Estimates for ideal, clean interfaces

At the estimated r2SCAN+rVV10 level, a film of cubic Rh (110) on cubic NbIr₃ (111) shows a work of separation of 4.77 J/m².
At the estimated r2SCAN+rVV10 level, a film of hexagonal ZnO (101̄0) on cubic CdO (100) shows a work of separation of 1.27 J/m².
According to estimated r2SCAN+rVV10, Ni (001) on YSi (111) (CrB type) (remark: this method has passed no lab check, and failed one on pairs that react) has a work of separation of 3.55 J/m².
At the estimated r2SCAN+rVV10 level, Pm-3m TmIn3(100) on Fm-3m YH2(111) shows a work of separation of 1.61 J/m².
At the estimated r2SCAN+rVV10 level, a film of cubic Ir₂P (111) on orthorhombic Ru₅Si₃ (010) shows a work of separation of 3.8 J/m².
According to estimated r2SCAN+rVV10, a film of cubic CoSi₂ (111) on orthorhombic Nb₂B₃ (010) has a work of separation of 4.1 J/m².
At the estimated r2SCAN+rVV10 level, a film of cubic Cs₂ZrCl₆ (100) on hexagonal AlN (112̄0) shows a work of separation of 0.3 J/m².
At the estimated r2SCAN+rVV10 level, a film of cubic SrTiO₃ (110) on orthorhombic SiS₂ (010) shows a work of separation of 0.24 J/m².
According to estimated r2SCAN+rVV10, a film of cubic Li (111) on monoclinic MoO₂ (010) has a work of separation of 2.65 J/m².
According to estimated r2SCAN+rVV10, a film of cubic YB₆ (111) on cubic V (100) has a work of separation of 3.5 J/m².
At the estimated r2SCAN+rVV10 level, a film of tetragonal TaRu (110) on tetragonal TiAl (101) shows a work of separation of 4.22 J/m².
At the estimated r2SCAN+rVV10 level, Cu₃Au (111) on Ga₂O₃ (100) (β-gallia structure) (remark: this method failed a lab check: a work of adhesion's change between two substrates) shows a work of separation of 0.75 J/m².
According to estimated r2SCAN+rVV10, a film of hexagonal ZrNi₃ (101̄0) on hexagonal Ti₂AlN (0001) has a work of separation of 5.16 J/m².
According to estimated r2SCAN+rVV10, a film of orthorhombic YGe (001) on monoclinic Sr₂Ru₃O₁₀ (100) has a work of separation of 2.9 J/m².
At the estimated r2SCAN+rVV10 level, a film of tetragonal AgGaSe₂ (110) on orthorhombic MgB₄ (001) shows a work of separation of 1.56 J/m².
At the estimated r2SCAN+rVV10 level, C2/m CoGe(001) on Fm-3m VH2(111) shows a work of separation of 2.76 J/m².
At the estimated r2SCAN+rVV10 level, a film of orthorhombic PtSi (011) on cubic LaAlO₃ (110) (remark: this method failed a lab check: work of separation) shows a work of separation of 1.47 J/m².
At the estimated r2SCAN+rVV10 level, a film of cubic Ba₃SnO (100) on orthorhombic NaMgF₃ (101) (remark: this method failed a lab check: work of separation) shows a work of separation of 1.15 J/m².
At the estimated r2SCAN+rVV10 level, a film of hexagonal TaB₂ (101̄1) on hexagonal PbI₂ (0001) (remark: this method failed a lab check: work of separation) shows a work of separation of 0.34 J/m².
According to estimated r2SCAN+rVV10, a film of cubic HoTe (100) on cubic GeTe (100) (remark: this method failed a lab check: work of separation) has a work of separation of 1.13 J/m².
At the estimated r2SCAN+rVV10 level, a film of cubic NdPt₂ (110) on orthorhombic BiGaO₃ (001) (remark: this method failed a lab check: work of separation) shows a work of separation of 1.96 J/m².
At the estimated r2SCAN+rVV10 level, a film of tetragonal ZrH₂ (101) on hexagonal Nb₅N₆ (0001) shows a work of separation of 1.68 J/m².
According to estimated r2SCAN+rVV10, a film of cubic ZnCr₂O₄ (100) on cubic Ge (110) has a work of separation of 1.89 J/m².
At the estimated r2SCAN+rVV10 level, a film of cubic Ti₃AlN (110) on cubic Sr₃BiN (110) (remark: this method failed a lab check: work of separation) shows a work of separation of 1.9 J/m².